# Predictions of a model fitted to DFT (not calculations)

Within ML-HSE06 + SOC, In0.3125Ga0.6875As0.1875P0.8125/In0.5Ga0.5As on GaAs(001) (remark: this method failed a lab check) is found to have a valence band discontinuity ΔEv (positive if higher in In0.3125Ga0.6875As0.1875P0.8125) of -0.50 eV.

Si0.25Ge0.75/Si0.3125Ge0.6875 on Ge(110) was studied in ML-HSE06 + SOC (remark: this method failed a lab check), where its valence band discontinuity ΔEv (positive if higher in Si0.25Ge0.75) equals 0.04 eV.

Within ML-HSE06 + SOC, AlAs/Al0.25Ga0.75As0.0625Sb0.9375 on In0.625Al0.375As(001) (remark: this method failed a lab check) is found to have a valence band discontinuity ΔEv (positive if higher in AlAs) of -1.05 eV.

the Al0.125Ga0.875As0.5P0.5/Zn0.625Cd0.3125Mg0.0625Se heterojunction, strained to AlP0.6875Sb0.3125 (001) was studied in ML-HSE06 + SOC (remark: this method failed a lab check), where its valence band discontinuity ΔEv (positive if higher in Al0.125Ga0.875As0.5P0.5) equals 0.67 eV.

the Ge/Al0.125Ga0.875As0.8125P0.1875 heterojunction, strained to Ge (110) was studied in ML-HSE06 + SOC (remark: this method failed a lab check), where its valence band discontinuity ΔEv (positive if higher in Ge) equals 0.73 eV.

the Ga0.75In0.25N/Ga0.6875Al0.3125N heterojunction, strained to In0.125Al0.875N (0001) was studied in ML-HSE06 + SOC (remark: this method failed a lab check), where its valence band discontinuity ΔEv (positive if higher in In0.25Ga0.75N) equals 0.57 eV.

Within ML-HSE06 + SOC, the Sn0.0625Ge0.9375/Ge0.53125Si0.46875 heterojunction, strained to Si0.75Ge0.25 (001) (remark: this method failed a lab check) is found to have a valence band discontinuity ΔEv (positive if higher in Ge0.9375Sn0.0625) of 0.64 eV.

Within ML-HSE06 + SOC, the Al0.3125In0.6875P/ZnS0.5Se0.3125Te0.1875 heterojunction, strained to InP (001) (remark: this method failed a lab check) is found to have a valence band discontinuity ΔEv (positive if higher in In0.6875Al0.3125P) of 0.02 eV.

In0.0625Ga0.9375As0.1875P0.8125/AlP on GaAs(001) was studied in ML-HSE06 + SOC (remark: this method failed a lab check), where its valence band discontinuity ΔEv (positive if higher in In0.0625Ga0.9375As0.1875P0.8125) equals 0.66 eV.

Within ML-HSE06 + SOC, the Ga0.5625Al0.4375As/In0.25Al0.5Ga0.25P heterojunction, strained to GaAs0.1875P0.8125 (001) (remark: this method failed a lab check) is found to have a valence band discontinuity ΔEv (positive if higher in Al0.4375Ga0.5625As) of 0.65 eV.

Within ML-HSE06 + SOC, the In0.3125Ga0.6875As0.25Sb0.75/In0.25Al0.75As0.875Sb0.125 heterojunction, strained to InP (001) (remark: this method failed a lab check) is found to have a valence band discontinuity ΔEv (positive if higher in In0.3125Ga0.6875As0.25Sb0.75) of 0.97 eV.

Within ML-HSE06 + SOC, the AlP/Al0.4375Ga0.5625As0.75P0.25 heterojunction, strained to GaAs (001) (remark: this method failed a lab check) is found to have a valence band discontinuity ΔEv (positive if higher in AlP) of -0.59 eV.